We used a machine-learned model to estimate what the named method would give for every value below; these are not calculations or measurements. Some random noise has been added.

The ML-r2SCAN result for the dopant segregation energy (positive if the dopant prefers the semiconductor interior to every interface site) of Pd2Ge (Fe2P type) on Si(111) with a single vanadium interstitial at the interface (remark: an idealized interface) is -1.41 eV.
ML-HSE06 association energy (energy released on pairing, with all species neutral) for zinc-blende GaSb with Cl occupying one Sb site sitting right next to the Bi_Sb substitutional defect: 0.1 eV.
Question: For the Pd/Si(110) heterointerface hosting interstitial Pd (remark: an idealized interface), what is the best-site segregation energy in ML-r2SCAN? Answer: -1.8 eV.
ML-r2SCAN puts the separation energy per unit area (after relaxation, impurity kept on the side that minimizes the energy) for Na(110) on TaB(111) (CrB structure) with 4.1 F atoms per square nanometre between them (remark: not checked against measurements) at 1.50 J/m2.
For Ge containing a substitutional Mg atom and a single vacancy as nearest neighbours, the pair binding strength (energy by which the neutral pair lies below its separate neutral constituents) expected from ML-HSE06 is 1.83 eV.
Entry for the interface between RuAl(110) and LaAlO3(10-14) (rhombohedral perovskite structure) containing 7.4 atoms/nm² of C (remark: not checked against measurements): ML-r2SCAN relaxed work of separation (impurity left on the energetically preferred surface) = about 1.2 J/m².
If you need the pair binding energy (neutral charge states, negative if unbound) for the 1NN complex of Se substituting for O with a single Na interstitial in orthorhombic Si2N2O, ML-HSE06 gives 0.1 eV.
In the case of a pair of adjacent defects in BN (F-43m) comprising the Hf interstitial and a single P atom replacing N (remark: all defects neutral), the defect-pair binding energy from ML-HSE06 is 0.9 eV.
The predicted relaxed separation work for the Sn(100)-on-rock salt-type TaN(001) interface carrying B at a coverage of 0.80 ML (remark: this method has passed no lab check, and failed one on pairs that react), using ML-r2SCAN+rVV10, is 1.7 J/m2.
The binding energy (neutral pair relative to its separate neutral parts, positive if bound) for a pair of adjacent defects in La2O3 (P-3m1) comprising the P_La substitutional defect and a single Bi atom replacing O, according to ML-HSE06, is about 3.8 eV.
Entry for Cr(110) on rock salt-type NaF(001) with C at 0.20 monolayer coverage trapped beneath the film (remark: this method failed a lab check: a work of adhesion's change between two substrates): ML-r2SCAN+rVV10 work of separation = about 0.46 J/m².
